Estimated by a model fitted to DFT

Li on Hf's site next to S on O's site in monoclinic HfO2 (P21/c) was studied in ML-DFT-HSE06 (remark: shallow levels aren't counted), where its (-1/-3) defect level above the top of the valence band equals 3.04 eV.
Within surrogate DFT-HSE06, substitutional Ga on the Si site complexed with substitutional vanadium on the Si site in 4H-SiC (P63mc, No. 186) is found to have a binding energy of the complex (isolated defects minus complex) for n-type limit, EF = Ec of -0.48 eV.